CaCoSnAuO5 (P-1) was studied in ML-r²SCAN, where its K0 equals 123 GPa. BeCd2ZnSe4 (P-42m) was studied in ML-r²SCAN+rVV10, where its K0 equals 63 GPa. columbite nickel niobate was studied in ML-r²SCAN, where its K0 equals 169 GPa. cubic NaF (sodium fluoride) (F4̄3m) was studied in ML-r²SCAN+rVV10, where its K0 equals 38.8 GPa. Within ML-r²SCAN+U, cubic RaZn₃Sn₄O₁₂ (Im3̄) is found to have a K0 of 184 GPa. Mg5As3 (I4/mcm) was studied in ML-r²SCAN, where its K0 equals 53 GPa. monoclinic W₂As₃ (P2₁/m) was studied in ML-GGA-PBEsol, where its K0 equals 150 GPa. Within ML-r²SCAN, Sc3As2S (P63/mmc) is found to have a K0 of 95 GPa. Within ML-r²SCAN, triclinic Sr₂Sc₂InAg₇Ru₃ (P1) is found to have a K0 of 82 GPa. Within ML-r²SCAN+rVV10, trigonal Os₁₅Mg₉V₁₁AgSn₁₂ (P3m1) is found to have a K0 of 167 GPa. Within ML-r²SCAN+rVV10, K2ZrSnSe4 (P2/m) is found to have a K0 of 40.9 GPa. cubic Zr₂CoAl₃ (Pm3̄m) was studied in ML-r²SCAN, where its K0 equals 127 GPa.